Surrogate-model predictions

{"compound": "HfO2", "space_group": "Pca21", "system": "Al on Hf's site next to interstitial Cu", "method": "ML-hybrid DFT (HSE06)", "binding energy (positive means attraction) for Fermi level in the middle of the gap [eV]": 0.96}